A fitted model's guesses for materials that may not exist (not calculations):

Ga3Y/a-HfSiO4, with 4.5 interfacial O atoms per nm² was studied in ML-r2SCAN (remark: a learned potential made the glass), where its unrelaxed work of separation equals 2.06 J/m².
W3Pd/a-HfO2 was studied in ML-r2SCAN (remark: a learned potential made the glass), where its unrelaxed work of separation equals 2.26 J/m².
CaTi/a-Al2O3 was studied in ML-r2SCAN (remark: a learned potential made the glass), where its unrelaxed work of separation equals 2.96 J/m².
La3Pt/a-HfO2, with 4.5 interfacial O atoms per nm² was studied in ML-r2SCAN (remark: a learned potential made the glass), where its unrelaxed work of separation equals 3.60 J/m².
Within ML-r2SCAN, IrAu/a-Al2O3 (remark: a learned potential made the glass) is found to have a unrelaxed work of separation of 0.61 J/m².
Within ML-r2SCAN, ScW/a-SiO2 (remark: a learned potential made the glass) is found to have a unrelaxed work of separation of 3.22 J/m².
Within ML-r2SCAN, crystalline Zr3Mg/a-HfO2, with 4.5 interfacial O atoms per nm² (remark: a learned potential made the glass) is found to have a unrelaxed work of separation of 3.42 J/m².
Within ML-r2SCAN, crystalline WZn/a-HfO2, with 7 interfacial O atoms per nm² (remark: a learned potential made the glass) is found to have a unrelaxed work of separation of 2.74 J/m².
PtBe/a-SiO2 was studied in ML-r2SCAN (remark: a learned potential made the glass), where its unrelaxed work of separation equals 1.22 J/m².
Within ML-r2SCAN, Ta3Be on amorphous Al2O3 (remark: a learned potential made the glass) is found to have a unrelaxed work of separation of 2.98 J/m².
Pd3Be/a-HfO2 was studied in ML-r2SCAN (remark: a learned potential made the glass), where its unrelaxed work of separation equals 1.67 J/m².
Within ML-r2SCAN, crystalline Mo3ReN4/a-HfO2 (remark: a learned potential made the glass) is found to have a unrelaxed work of separation of 2.29 J/m².
Within ML-r2SCAN, crystalline IrC/a-Al2O3 (remark: a learned potential made the glass) is found to have a unrelaxed work of separation of 1.48 J/m².
La3Sb/a-SiO2 was studied in ML-r2SCAN (remark: a learned potential made the glass), where its unrelaxed work of separation equals 2.48 J/m².
Within ML-r2SCAN, largely disordered MgSr on amorphous HfSiO4 with 2 O/nm² between them (remark: a learned potential made the glass) is found to have a unrelaxed work of separation of 2.49 J/m².
Within ML-r2SCAN, AlPt/a-Al2O3, with 4.5 interfacial O atoms per nm² (remark: a learned potential made the glass) is found to have a unrelaxed work of separation of 3.13 J/m².
Ca3Ti/a-ZrO2 was studied in ML-r2SCAN (remark: a learned potential made the glass), where its unrelaxed work of separation equals 3.68 J/m².
Sb3Zr/a-HfSiO4 was studied in ML-r2SCAN (remark: a learned potential made the glass), where its unrelaxed work of separation equals 0.38 J/m².
crystalline Zr3NbN4/a-ZrO2, with 7 interfacial O atoms per nm² was studied in ML-r2SCAN (remark: a learned potential made the glass), where its unrelaxed work of separation equals 5.01 J/m².
crystalline IrAlN2/a-ZrO2, with 2 interfacial O atoms per nm² was studied in ML-r2SCAN (remark: a learned potential made the glass), where its unrelaxed work of separation equals 3.80 J/m².
Hf3Ru on amorphous Al2O3 with 7 O/nm² between them was studied in ML-r2SCAN (remark: a learned potential made the glass), where its unrelaxed work of separation equals 2.94 J/m².
Zr3Pb/a-SiO2 was studied in ML-r2SCAN (remark: a learned potential made the glass), where its unrelaxed work of separation equals 0.99 J/m².
Within ML-r2SCAN, SbV/a-HfO2 (remark: a learned potential made the glass) is found to have a unrelaxed work of separation of 0.52 J/m².
Within ML-r2SCAN, OsIn/a-HfO2, with 7 interfacial O atoms per nm² (remark: a learned potential made the glass) is found to have a unrelaxed work of separation of 2.22 J/m².
crystalline NbTaC2/a-Al2O3, with 7 interfacial O atoms per nm² was studied in ML-r2SCAN (remark: a learned potential made the glass), where its unrelaxed work of separation equals 1.72 J/m².
Within ML-r2SCAN, crystalline Mg3Pb on amorphous ZrO2 (remark: a learned potential made the glass) is found to have a unrelaxed work of separation of 2.05 J/m².
BeSi3 on amorphous ZrO2 with 7 O/nm² between them was studied in ML-r2SCAN (remark: a learned potential made the glass), where its unrelaxed work of separation equals 3.22 J/m².
largely disordered Pb3Zr on amorphous ZrO2 was studied in ML-r2SCAN (remark: a learned potential made the glass), where its unrelaxed work of separation equals 1.40 J/m².
Within ML-r2SCAN, Cr3Al/a-ZrO2, with 7 interfacial O atoms per nm² (remark: a learned potential made the glass) is found to have a unrelaxed work of separation of 2.76 J/m².
largely disordered Ni3Zr/a-ZrO2 was studied in ML-r2SCAN (remark: a learned potential made the glass), where its unrelaxed work of separation equals 3.69 J/m².
Within ML-r2SCAN, Mg3Sc on amorphous Al2O3 (remark: a learned potential made the glass) is found to have a unrelaxed work of separation of 1.92 J/m².
BiNb/a-HfO2 was studied in ML-r2SCAN (remark: a learned potential made the glass), where its unrelaxed work of separation equals 0.23 J/m².